Estimates from a network trained on simulations for possibly hypothetical materials (not calculations):

BrSY(100) [Cmcm] was studied in ML-r²SCAN, where its surface energy per unit area equals 0.34 J m-2.